Estimated by a model fitted to DFT

{"formula": "monoclinic HfO2", "sg": "P21/c", "case": "vacancy of Hf next to interstitial O", "xc": "estimated HSE06", "remark": "shallow levels aren't counted", "transition level above valence band (-4/-6) [eV]": 3.42}